# Approximate values from a learned model for known or invented materials (not calculations)

Calculations on RbZrMnN4 (No. 11) with ML-DFT-r2SCAN yield a m_e* of 1.97 mₑ.
With ML-r²SCAN+U, we obtain for CaCoP2O7 (No. 14) a m_e* of 44 mₑ.
With ML-r²SCAN+rVV10, we obtain for C18H10Cl6N4 (C2/c) a m_e* of 5.4 mₑ.
With ML-r²SCAN+U, we obtain for Fe4Ni4B3O15 (P21) a m_e* of 14.1 mₑ.
Calculations on TiV2MoO10 (No. 4) with ML-r²SCAN+rVV10 yield a m_e* of 1.35 mₑ.
Calculations on GaTi4SbO12 (No. 18) with ML-DFT-r2SCAN yield a m_e* of 2.03 mₑ.
Calculations on Rb3U3Ge2O13 (No. 156) with ML-r²SCAN+U yield a m_e* of 5.5 mₑ.
Calculations on MgAs2O6 (P-31m) with ML-HSE06 with spin-orbit coupling where it matters, over all directions yield a m_e* of 0.39 mₑ.
Calculations on Cs2Li2Fe10Ge3O22 (No. 111) with ML-r²SCAN+U yield a m_e* of 7.4 mₑ.
Calculations on NaAlSbH (No. 166) with ML-DFT-r2SCAN yield a m_e* of 0.36 mₑ.
Calculations on Ca2AsN3 (No. 36) with ML-DFT-r2SCAN yield a m_e* of 0.47 mₑ.
Calculations on K6Rb4LiAgP4 (No. 4) with ML-r²SCAN+rVV10 yield a m_e* of 0.28 mₑ.
With ML-r²SCAN+U, we obtain for AuTaO4 (I212121) a m_e* of 1.25 mₑ.
With ML-DFT-r2SCAN, we obtain for Ga2ZrO5 (No. 123) a m_e* of 0.37 mₑ.
With ML-DFT-r2SCAN, we obtain for BaLiScB2H12 (P-1) a m_e* of 2.03 mₑ.
Calculations on Cs4KRb7I12 (No. 62) with ML-r²SCAN+rVV10 yield a m_e* of 0.36 mₑ.